These calculated values have been blurred a little, so none is exact

With approximate HSE06, we obtain for the 1NN complex of Sb on the Si sublattice with the V_Si defect in silicon (remark: the host may rearrange around v_Si(-2)) a complex binding energy, Sb_Si(+1) + v_Si(-2) + e⁻ → Sb_Si–v_Si(-2) of 1.57 eV.
With approximate HSE06, we obtain for La on Hf's site next to W on Hf's site in HfZrO4 (Pc) (an ordered alloy) a binding energy (positive if they attract) (La_Hf(-1) + W_Hf(+2) → La_Hf–W_Hf(+1)) of 0.49 eV.
Calculations on a missing gallium atom in zinc-blende GaAs (F-43m) with approximate HSE06 (remark: v_Ga can rearrange into a lower defect) yield a transition level below conduction band (0/-1) of 1.18 eV.
With approximate HSE06, we obtain for the nearest-neighbour configuration of substitutional Al on the La site and substitutional N on the O site in hexagonal La2O3 (remark: Al_La–N_O(+5) may not be converged) a +5/+4 level, VBM-referenced of 1.34 eV.
Calculations on a complex of P replacing a Si atom and P in place of one Si atom in α-quartz SiO2 with approximate HSE06 (remark: the host may rearrange around P_Si–P_Si(0); the host may rearrange around P_Si–P_Si(-2)) yield a 0/-2 level below the conduction band minimum of 0.61 eV.
With approximate HSE06, we obtain for the Lu_Hf-Y_Hf complex in monoclinic HfO2 a binding energy of the pair in charge state -2 of 0.08 eV.
Calculations on Zr_int^+2 in wurtzite AlN with approximate HSE06 yield a migration barrier (within the (0 0 1) plane) of 1.88 eV.
With approximate HSE06, we obtain for Zn vacancy in zinc-blende ZnTe a (0/-1) level measured from the valence band maximum of -0.13 eV.
With approximate HSE06, we obtain for the Al_Zr-Ta_Zr complex in monoclinic ZrO2 (P21/c) a defect-pair binding energy for Al_Zr(-1) + Ta_Zr(0) → Al_Zr–Ta_Zr(-1) of -0.29 eV.
Calculations on the first-neighbour pair formed by a single As atom replacing N and the As-on-N substitution in wurtzite GaN with approximate HSE06 yield a binding energy, neutral complex from neutral partners of -0.25 eV.
With approximate HSE06, we obtain for a Sn_In substitution next to substitutional Ti on the In sublattice in bixbyite In2O3 (Ia-3) a neutral complex dissociation energy of -0.28 eV.
With approximate r2SCAN, we obtain for In atom at an interstitial site with charge +3 in Ga2O3 (β-phase) (remark: In r2SCAN a form with the displaced host atom further from the guest, or the host further rearranged, lies up to 0.2 eV below the lowest compact form) a migration barrier (along [0 1 0]) of 1.09 eV.
With approximate HSE06, we obtain for a single Al vacancy and substitutional Be on the Al site on neighbouring sites in zinc-blende AlAs (remark: Be_Al–v_Al can rearrange into a lower defect; v_Al can rearrange into a lower defect) a binding energy of the -4 complex of -0.87 eV.
Calculations on interstitial Cr diffusion in Si3N4 (P63/m) (β-phase, charge +2, unpaired electrons: 4) with approximate HSE06 yield a migration energy (along [0 0 1]) of 0 eV.
Calculations on a complex of a single Si atom replacing Al and one O atom in an interstitial position at nearest-neighbour separation in alpha-Al2O3 with approximate HSE06 yield a stabilization energy of the pair in Si_Al(+1) + O_i(+1) → Si_Al–O_i(+2) of 0.05 eV.
With approximate HSE06, we obtain for P substituting for Si with the P-on-Si substitution as its nearest neighbour in 4H-SiC a binding energy (positive if they attract) (Fermi level at mid-gap) of -0.08 eV.
With approximate HSE06, we obtain for interstitial C and the Be-on-C substitution side by side in C (Fd-3m) (remark: Be_C–C_i(+2) has rearranged away from the named sites; Be_C–C_i(0) has rearranged away from the named sites) a +2/0 level, VBM-referenced of 2.96 eV.
Calculations on K migration by the interstitial mechanism in InP (F-43m) (zinc-blende, charge +1) with approximate r2SCAN yield a long-range migration barrier (in all three dimensions) of 1.46 eV.
Calculations on interstitial Pt atoms in charge state 0 in zinc-blende BAs with approximate HSE06 yield a migration enthalpy (in all three dimensions) of 1.44 eV.
With approximate HSE06, we obtain for Cr_int [+3] in MgO (rock-salt, unpaired electrons: 3) (remark: 1 of the search's elastic bands or relaxations gave no result, which could hide a lower path; In r2SCAN a form with the displaced host atom further from the guest, or the host further rearranged, lies up to 0.8 eV below the lowest compact form) a diffusion barrier (in all three dimensions) of 1.79 eV.
With approximate r2SCAN, we obtain for the S_O–V_O complex with charge +2 in GeO2 (P3121) (α-quartz) a migration barrier (along [0 0 1]) of 2.96 eV.